Output of a DFT surrogate for real and hypothetical materials (not first-principles results)

We ran an ML model of a dielectric-dependent hybrid+SOC on the β-In$_{0.25}$Ga$_{1.75}$O$_{3}$/β-Al$_{0.75}$Ga$_{1.25}$O$_{3}$ heterojunction, strained to β-Al$_{1.25}$Ga$_{0.75}$O$_{3}$ (001) (remark: this method failed a lab check) and found that its conduction band offset ΔE$_{c}$ (positive if lower in the first layer) is 1.0 eV.
We ran an ML model of a dielectric-dependent hybrid+SOC on the BiInO$_{3}$/SrHfO$_{3}$ heterojunction, strained to PbHfO$_{3}$ (001) (remark: this method failed a lab check) and found that its conduction band offset ΔE$_{c}$ (positive if lower in the first layer) is 1.8 eV.